Estimated by a model fitted to DFT

Compound	Functional	Work of separation per unit area [J m⁻²]
tetragonal NbPd3(001) on a NaCl-type HoS(100) substrate	surrogate r2SCAN+rVV10	2.9
tetragonal PtS(101) on an orthorhombic Sr3GeO(100) substrate	surrogate r2SCAN+rVV10	1.8